Approximate values from a learned model for materials that may not exist (not simulated directly).

| crystal | functional | remark | predicted Tauc gap [eV] |
|---|---|---|---|
| amorphous Ge55Ga10Se35 | ML-r2SCAN with HSE06's shift | a learned potential made the glass; this method failed a lab check | 0.65 |
| In₀.₆₉Lu₀.₂₂Si₀.₀₉O₁.₅₅ glass | ML-r2SCAN with HSE06's shift | a learned potential made the glass; this method failed a lab check | 2.71 |